Estimates for ideal, clean interfaces

compound	method	remark	interfacial work of separation [J/m^2]
P4132 Ta3Al2C(100) on Pm-3n W(100)	ML-estimated r2SCAN+rVV10	-	5.61
RbH(100) (Fm3̄m)/SrN₆(001) (Fddd) junction	ML-estimated r2SCAN+rVV10	-	0.39
Co₂FeSi(111) (Fm3̄m)/Ge(110) (Fd3̄m) junction	ML-estimated r2SCAN+rVV10	this method failed a lab check: work of separation	3.63
Hf₃Te₂(001) (I4/mmm)/Cr(100) (Im3̄m) junction	ML-estimated r2SCAN+rVV10	-	1.01
Fm-3m LaSe(100) on P4/nmm BaZrN2(001)	ML-estimated r2SCAN+rVV10	this method failed a lab check: work of separation	1.21
Gd₂BiO₂(001) (I4/mmm)/BiTi₈O₇(010) (Cmmm) junction	ML-estimated r2SCAN+rVV10	-	2.81
Co(101̄1) (P6₃/mmc)/Ba₂TiSi₂O₈(100) (P4bm) junction	ML-estimated r2SCAN+rVV10	this method failed a lab check: work of separation	0.84
AuSn(101̄0) (P6₃/mmc)/MoO₂(001) (P4₂/mnm) junction	ML-estimated r2SCAN+rVV10	-	1.08
Co(101̄0) (P6₃/mmc)/MgAu(110) (Pm3̄m) junction	ML-estimated r2SCAN+rVV10	-	2.71
Al(100) (Fm3̄m)/RbAgO(110) (I4/mmm) junction	ML-estimated r2SCAN+rVV10	this method failed a lab check: work of separation	1.09
I4/mmm Y2BiO2(101) on P4/mmm MnPd(110)	ML-estimated r2SCAN+rVV10	-	1.61
Cu₆Sn₅(100) (C2/c)/Ti₃B₄(001) (Immm) junction	ML-estimated r2SCAN+rVV10	-	2.7
FeB(001) (Pnma)/KBrO₃(112̄0) (R3m) junction	ML-estimated r2SCAN+rVV10	this method failed a lab check: work of separation	2.6
GaBO₃(101̄1) (R3̄c)/CuGaSe₂(101) (I4̄2d) junction	ML-estimated r2SCAN+rVV10	-	0.55
CeO₂(111) (Fm3̄m)/Sc₂O₃(110) (Ia3̄) junction	ML-estimated r2SCAN+rVV10	-	1.13
R-3m Bi4Te3(10-14) on Fm-3m Na2S(111)	ML-estimated r2SCAN+rVV10	-	0.3
Ca(111) (Fm3̄m)/InS(010) (Pnnm) junction	ML-estimated r2SCAN+rVV10	this method failed a lab check: work of separation	2.45
NiAl(110) in contact with wurtzite-structured GaN(112̄0)	ML-estimated r2SCAN+rVV10	this method failed its lab check	1.63
Cu₂SnTe₃(101) (Imm2)/LiI(111) (Fm3̄m) junction	ML-estimated r2SCAN+rVV10	this method failed a lab check: work of separation	0.28
Ru(0001) (P6₃/mmc)/YGe(001) (Cmcm) junction	ML-estimated r2SCAN+rVV10	-	3.06
Nb₃Sn(110) (Pm3̄n)/CaCl₂(110) (Pnnm) junction	ML-estimated r2SCAN+rVV10	this method failed a lab check: work of separation	0.85
Pd₁₃Te₃(100) (Fd3̄m)/Ca₄Sb₂O(001) (I4/mmm) junction	ML-estimated r2SCAN+rVV10	this method failed a lab check: work of separation	1.87
Pt₃Sn(111) in contact with matlockite-structured BiOCl(001)	ML-estimated r2SCAN+rVV10	this method failed a lab check: a work of adhesion's change between two substrates	0.37
Y₂C(101̄4) (R3̄m)/Ba₄As₂O(001) (I4/mmm) junction	ML-estimated r2SCAN+rVV10	this method failed a lab check: work of separation	0.77
Fm-3m ZrN(100) on R-3m AgInO2(01-12)	ML-estimated r2SCAN+rVV10	this method failed a lab check: work of separation	2.69
BaO(100) (Fm3̄m)/WSe₂(0001) (P6₃/mmc) junction	ML-estimated r2SCAN+rVV10	-	0.42
P-3m1 BaMg2Bi2(0001) on Pm-3m CsPbBr3(100)	ML-estimated r2SCAN+rVV10	-	0.64
TiGe₂(010) (Fddd)/BaNiF₆(112̄0) (R3̄m) junction	ML-estimated r2SCAN+rVV10	this method failed a lab check: work of separation	2.37
LaZn₅(112̄1) (P6/mmm)/Be(0001) (P6₃/mmc) junction	ML-estimated r2SCAN+rVV10	-	2.33
Ta₃B₂(111) (P4/mbm)/Pt₂Si(100) (I4/mmm) junction	ML-estimated r2SCAN+rVV10	-	4.12
Fm-3m Ir(110) on P-4m2 AlInAs2(112) [zincblende (110)]	ML-estimated r2SCAN+rVV10	this method failed a lab check: work of separation	3.18
MoB₂(011̄2) (R3̄m)/HfRu(100) (Pm3̄m) junction	ML-estimated r2SCAN+rVV10	-	4.27